Estimated by a model fitted to DFT

* cubic ErAs (100) on top of orthorhombic BaCl<sub>2</sub> (100): ML-estimated r2SCAN+rVV10 (remark: this method failed a lab check: work of separation) ideal work of separation (W<sub>sep</sub>) 0.58 J/m²
* C2/m NbSb2(001) on Fm-3m Au(111): ML-estimated r2SCAN+rVV10 ideal work of separation (W<sub>sep</sub>) 2.4 J/m²
* hexagonal Ba<sub>4</sub>Ta<sub>2</sub>O<sub>9</sub> (0001) on top of 4H SiC (10-10): ML-estimated r2SCAN+rVV10 ideal work of separation (W<sub>sep</sub>) 0.9 J/m²
* Fm-3m Ag(100) on Pnma Cr3C2(101): ML-estimated r2SCAN+rVV10 ideal work of separation (W<sub>sep</sub>) 2.39 J/m²